Predictions of a model fitted to DFT for real and hypothetical materials

At the ML-r2SCAN+U level, Ba2La8Ni2WSeO22 in C2/m shows a highest spin moment in any atom-centred sphere of 1.56 μ_B. At the ML-r2SCAN+U level, Fe2Li4K2O5 in P42/mnm shows a highest spin moment in any atom-centred sphere of 3.31 μ_B. At the ML-r²SCAN level, Gd2Si2O7 in Fd-3m shows a highest spin moment in any atom-centred sphere of 6.88 μ_B. At the ML-r2SCAN+U level, Cr2Sr4Sb2Se9S3 in P-3m1 shows a highest spin moment in any atom-centred sphere of 2.90 μ_B. At the ML-r2SCAN+U level, RhCoBaO6 in P1 shows a highest spin moment in any atom-centred sphere of 1.09 μ_B. According to ML-r2SCAN+U, V2YZnO6 in Pc has a highest spin moment in any atom-centred sphere of 1.39 μ_B. According to ML-r²SCAN, Eu2OSe2 in Cmmm has a highest spin moment in any atom-centred sphere of 6.36 μ_B. At the ML-r2SCAN+U level, Mo2BiF11 in Ibam shows a highest spin moment in any atom-centred sphere of 1.14 μ_B. At the ML-r2SCAN+rVV10 level, Bi6SnCo9Pa2Rb3S12 in C2 shows a highest spin moment in any atom-centred sphere of 1.30 μ_B. At the ML-r2SCAN+U level, MgMn2As2O8 in P1 shows a highest spin moment in any atom-centred sphere of 4.19 μ_B. At the ML-r²SCAN level, CrInS3 in Pnma shows a highest spin moment in any atom-centred sphere of 2.72 μ_B. At the ML-r²SCAN level, Mn3Ni10Sb2Rh5 in Cmcm shows a highest spin moment in any atom-centred sphere of 3.76 μ_B.